CoCdNa2IBr5 (space group I2_12_12_1), at a temperature of 300 K / ML-r2SCAN+rVV10 / lattice thermal conductivity κ_pure of isotopically pure material: 0.57 W/(m·K)